| Formula | Space group | Functional | Bulk modulus under hydrostatic loading [GPa] |
|---|---|---|---|
| Ga2GeS | I-42d | ML-DFT (r2SCAN) | 66 |
| Na2SrNpF8 | R3 | ML-DFT (r2SCAN) | 57 |
| Pt3AuS6 | P-6m2, #187 | ML-DFT (r2SCAN) | 68 |
| CuTiS2 | P21/m | ML-DFT (r2SCAN) | 84 |
| Er2MnGa2Si | P21/m, #11 | ML-DFT (r2SCAN) | 85 |
| InCo7Pt24 | Pm, #6 | ML-DFT (r2SCAN) | 240 |
| Y2Sn | R-3m, #166 | ML-r2SCAN+rVV10 | 58 |
| Ba2OTe | Cmcm, #63 | ML-r2SCAN+rVV10 | 37 |
| Ca4ZrTi3 | C2/m, #12 | ML-DFT (r2SCAN) | 31 |
| CeCr6Si5 | F-43m, #216 | ML-DFT (r2SCAN) | 99 |
| Co4NiPt5 | P4/mmm | ML-DFT (r2SCAN) | 230 |
| Ti6Mn5Ga | Immm, #71 | ML-DFT (r2SCAN) | 83 |